Surrogate-model predictions

surrogate HSE06 predicts that a lanthanum–nickel defect pair (La_Ga–Ni_Ga) in beta-gallium oxide [C2/m] has a binding energy (positive if they attract) (La_Ga(0) + Ni_Ga(+1) → La_Ga–Ni_Ga(+1)) of 0.25 eV.

surrogate HSE06 gives S migration by the vacancy mechanism in SiC [P63mc] (4H, on C's site, paired with a vacancy of C, charge +1) a migration barrier of 4.23 eV.

ML-predicted r²SCAN gives Fe migration by the interstitial mechanism in HfO2 [P21/c] (monoclinic, charge +3) a migration barrier of 3.34 eV.

ML-predicted r²SCAN predicts that Vac_In-mediated Al_In diffusion in InP (indium phosphide) (3- charge state) has a migration barrier of 2.28 eV.

ML-estimated HSE06 predicts that oxygen at the nitrogen position neighboring vanadium in an interstitial position in GaN (gallium nitride) (remark: shallow levels aren't counted) has a transition level above valence band (+1/0) of 3.01 eV.

ML-estimated HSE06 predicts that an indium–tin defect pair (In_Al–Sn_Al) in theta-alumina (remark: shallow levels aren't counted) has a transition level above valence band (+1/-1) of 5.05 eV.

ML-r²SCAN predicts that Vac_Si-mediated Re_Si diffusion in Si (silicon) (1+ charge state) has a migration barrier of 2.25 eV.

surrogate HSE06 predicts that C on Ga's site next to Ta on Ga's site in zinc-blende GaAs [F-43m] (remark: shallow levels aren't counted) has a transition level above valence band (+1/0) of 1.12 eV.